Estimates, from a fitted model

CaZnCl4 sample notes — ML-estimated bulk modulus should be 52 gigapascals.

We study FeAsRh, whose ML-estimated bulk modulus B is 164 GPa.